Rough figures, taken from calculations and perturbed at random

- GaP, B substituting Ga and migrating via a Ga vacancy in charge state -3, zinc-blende: approximate r2SCAN (remark: The lowest form's or the saddle's largest moves, in the smaller cell and then in HSE06, add up to over 0.8 Å, so HSE06's value is less sure) rate-limiting migration barrier (in all three dimensions) 3.21 eV
- zinc-blende CdTe, substitutional Br on the Te sublattice next to a vacant Cd site: approximate HSE06 equilibrium binding energy at mid-gap 0.47 eV
- monoclinic ZrO2 [P21/c], Ga on Zr's site next to Ge on Zr's site: approximate HSE06 binding energy for Ga_Zr(-1) + Ge_Zr(0) → Ga_Zr–Ge_Zr(-1) 0.13 eV
- polar orthorhombic HfO2, F_O-V_Hf complex: approximate HSE06 (remark: F_O–v_Hf(-5) may not be converged; F_O–v_Hf can rearrange into a lower defect; v_Hf(-4) may not be converged; v_Hf can rearrange into a lower defect) binding energy (Fermi level at the conduction band's bottom) 0.45 eV